# A fitted model's guesses for real and hypothetical materials (not simulated directly)

barium nickel molybdenum oxide (Ba₂NiMoO₆) (space group Fm-3m), (111) surface, from the bulk band edges by ML-DFT-HSE06 → E_vac − E_VBM 5.42 eV
ordered CaMgSn₀.₅Si₀.₅ (space group P4mm), point defect N(Sn) by ML-r2SCAN with HSE06 band edges (remark: further charges may be stable) → (1+/0) defect level above the top of the valence band 0.28 eV
cubic potassium hexachloroplatinate (100) on a tetragonal hafnium oxide (101) substrate by ML-r2SCAN+rVV10 with HSE06 band edges → valence band offset (film relative to the substrate) 0.78 eV
amorphous O-C (41 at.% C, balance O, mass density 1.373 g cm⁻³) by ML-r2SCAN+rVV10 (remark: a learned potential made the glass) → Young's modulus 25.2 GPa
BaGeS3 (space group P21/c) by ML-r2SCAN+rVV10 → mean κ_lat at room temperature with no phonon–isotope scattering (r2SCAN phonon BTE) 0.73 W/m·K
strontium zinc telluride (Sr₂ZnTe₃) (space group Pnma), Znᵢ migration, ion charge: 2, path: the easiest by ML-r2SCAN on a learned potential's paths → E_mig 0.57 eV
strontium ruthenium hydride (SrRuH₈) (space group I4mm) by ML-DFT-r2SCAN → CBM effective mass 0.95 m0
amorphous SiO₂–HfO₂ dielectric stack incorporating a layer of Be–Ti–O with cation fractions of 50% Be and 50% Ti by ML-DFT-r2SCAN (remark: a learned potential made the glass; this method failed a lab check; the HfO2 is largely crystalline) → Vt shift 0.030 V